Surrogate-model predictions

| Crystal | Method | Remark | Work of separation [J m-2] |
|---|---|---|---|
| Pbam Y4C5(110) on P4/mmm NbRu(110) | ML-predicted r2SCAN+rVV10 | - | 3.14 |
| Li(110)–Na2O(110) interface | ML-predicted r2SCAN+rVV10 | this method failed a lab check: a work of adhesion's change between two substrates | 1.04 |
| film of rutile-type IrO2(110) on cubic ZrRh3(100) | ML-predicted r2SCAN+rVV10 | - | 3.91 |
| film of orthorhombic MgSiN2(100) on enargite-type Cu3PSe4(110) | ML-predicted r2SCAN+rVV10 | - | 0.87 |
| film of cubic MgAu(111) on B1 CdO(100) | ML-predicted r2SCAN+rVV10 | this method failed a lab check: work of separation | 1.55 |
| I4/mmm Pt2Si(101) on P63mc CdBr2(0001) [4H polytype] | ML-predicted r2SCAN+rVV10 | this method failed a lab check: work of separation | 0.5 |
| film of hexagonal Hf(10-11) on MAX-phase V2GaC(0001) | ML-predicted r2SCAN+rVV10 | - | 4.41 |
| I4/mmm Pt2Si(100) on P42/mnm GeO2(110) | ML-predicted r2SCAN+rVV10 | this method failed a lab check: work of separation | 1.04 |
| R-3c LaAlO3(10-14) on I4/mmm Ba4As2O(001) | ML-predicted r2SCAN+rVV10 | - | 0.93 |
| film of orthorhombic PtGe2(101) on hexagonal Mo2GaC(10-10) | ML-predicted r2SCAN+rVV10 | - | 2.02 |
| film of orthorhombic RuB2(001) on cubic MgAu(100) | ML-predicted r2SCAN+rVV10 | - | 3 |
| film of cubic CsBr(100) on cubic TiNiSn(110) | ML-predicted r2SCAN+rVV10 | - | 0.81 |
| Pm-3m Sc3InN(110) on P-62m NaO(10-10) | ML-predicted r2SCAN+rVV10 | this method failed a lab check: work of separation | 5.12 |
| film of WC-type ZrTe(11-20) on tetragonal YSi2(103) | ML-predicted r2SCAN+rVV10 | - | 1.54 |
| Pm-3m YPt3(100) on P4/mmm TaRu(101) | ML-predicted r2SCAN+rVV10 | - | 4.94 |
| film of cubic CoGa(110) on cubic ZrRu(111) | ML-predicted r2SCAN+rVV10 | - | 3.92 |
| Pm-3m ZrRu(100) on P42/mnm Bi2MgO6(100) | ML-predicted r2SCAN+rVV10 | this method failed a lab check: work of separation | 7.02 |
| Ag(111)–Nb2O5(100) interface | ML-predicted r2SCAN+rVV10 | this method failed a lab check: a work of adhesion's change between two substrates | 0.75 |
| film of cubic FeNi3(100) on cubic RbH(110) | ML-predicted r2SCAN+rVV10 | this method failed a lab check: work of separation | 1.09 |
| P63/mmc PtSb(10-10) on P-62m Pd2Si(10-10) | ML-predicted r2SCAN+rVV10 | - | 1.83 |
| film of L12 TmIn3(110) on orthorhombic GdScO3(001) | ML-predicted r2SCAN+rVV10 | this method failed a lab check: work of separation | 1.55 |
| film of α-Th(100) on rock-salt ThGe(100) | ML-predicted r2SCAN+rVV10 | - | 2.25 |
| Ni(111)–OsB2(110) interface | ML-predicted r2SCAN+rVV10 | this method has passed no lab check, and failed one on pairs that react | 4.12 |
| film of tetragonal Ta2B(101) on tetragonal NbAs(103) | ML-predicted r2SCAN+rVV10 | - | 3.45 |
| film of rutile-type IrO2(100) on C-type Ho2O3(110) | ML-predicted r2SCAN+rVV10 | this method failed a lab check: work of separation | 1.98 |
| Fd-3m TiW(111) [bcc (111)] on P63/mmc Nd(0001) | ML-predicted r2SCAN+rVV10 | - | 3.3 |
| Cu3Au(111)–SrO-terminated SrTiO3(001) interface | ML-predicted r2SCAN+rVV10 | this method failed a lab check: a work of adhesion's change between two substrates | 0.82 |
| film of cubic Laves phase MgCu2(110) on Cu3Au-type NbIr3(110) | ML-predicted r2SCAN+rVV10 | - | 4.7 |
| film of tetragonal TiAl(001) on L12 Ni3Si(100) | ML-predicted r2SCAN+rVV10 | - | 5.63 |
| film of marcasite-type OsSb2(110) on tetragonal GeO2(110) | ML-predicted r2SCAN+rVV10 | - | 0.49 |
| film of cubic ZnTe(110) on tetragonal ScPO4(100) | ML-predicted r2SCAN+rVV10 | - | 0.48 |
| Be(0001) on GaN(10−10) (wurtzite structure) | ML-predicted r2SCAN+rVV10 | this method failed its lab check | 1.92 |